# Approximate values from a learned model for real and hypothetical materials (not first-principles results)

When orthorhombic V6Nb3Ti2Ca3O24 (#71) is calculated with ML-r2SCAN+U, the mass per unit volume is 4.70 g/cm^3.